Machine-learning estimates for possibly hypothetical materials (not first-principles results).

Calculations on the uranium tantalum indium nitride UTa₉In₃N₂₀ (P1) with ML-r2SCAN yield an enthalpy of formation of -0.97 eV/atom.
Calculations on the Ba-Al compound Ba₅Al₉ (R-3m) with ML-r2SCAN yield an enthalpy of formation of -0.27 eV/atom.
Calculations on SrZrMnNiSnO9 (Pca21) with ML-r²SCAN+U yield an enthalpy of formation of -2.33 eV/atom.
Calculations on Cs3RbCr2O8 (P-3m1) with ML-r2SCAN yield an enthalpy of formation of -2.14 eV/atom.